Be8Sn7GeAs16 (I-4) by ML-HSE06 => ε_inf 11
Hg2 In4 P5 Se1 (Cm) by ML-r²SCAN+rVV10 => bulk elastic modulus 63 GPa
ZrIr₃ deposited on BP (110) by ML-r2SCAN => interface energy E_int 1.3 J/m2
LaGa₂ deposited on H-terminated diamond (001) by ML-r²SCAN with HSE06 band edges (remark: this method failed a lab check) => Schottky barrier height for electrons 3.6 eV
Bi1 Cr1 O6 U1 (C2/m) by ML-r²SCAN+U => estimated energy gap 1.4 eV
a-SiO₂/(Ga,Sm)O_x/a-HfO₂ (Ga:Sm = 75:25 in the interlayer) by ML-r2SCAN (remark: a learned potential made the glass; this method failed a lab check; the HfO2 is largely crystalline) => ΔV_T -0.08 V
amorphous Na55W33Cu12 at 2.451 g/cm³ by ML-r²SCAN+rVV10 (remark: a learned potential made the glass) => modulus of elasticity in tension 46 GPa
Li1 N4 Sc1 Si2(010) (Pbcn) by ML-r²SCAN+rVV10 => surface energy γ 1.9 J/m2
BP (F-43m), interstitial H, in the growth that favours it most by ML-r²SCAN with HSE06 band edges (remark: further charges may be stable) => ΔH_f (E_F = E_VBM + E_g/2) 3.3 eV
AlGaAs (Al content 81.25%)–GaAs₀.₁₂₅P₀.₆₂₅Sb₀.₂₅ heterointerface, (001) orientation, at the in-plane lattice constant of GaP₀.₉₃₇₅Sb₀.₀₆₂₅ by ML-HSE06 + SOC (remark: this method failed a lab check) => conduction-band offset (second layer minus the first layer) 0.3 eV
Na2ScF5 (C2/c), (10-1) surface by ML-r2SCAN => surface energy γ 0.4 J/m2
In0.5Al0.375Ga0.125As/AlAs0.4375Sb0.5625 on GaAs(001) by ML-HSE06 + SOC (remark: this method failed a lab check) => conduction-band offset (second layer minus the first layer) 0.1 eV